| compound | symmetry | method | bulk modulus [GPa] |
|---|---|---|---|
| tetragonal Ti₂MnCu | P4/mmm, no. 123 | ML-r2SCAN | 122 |
| hexagonal ZrCoGa | P6̄2m, no. 189 | ML-r²SCAN+rVV10 | 149 |
| orthorhombic KLi₁₇O₉ | Imm2, no. 44 | ML-r2SCAN | 73 |
| tetragonal Sc₅Co₂Sn | I4/mcm, no. 140 | ML-r2SCAN | 74 |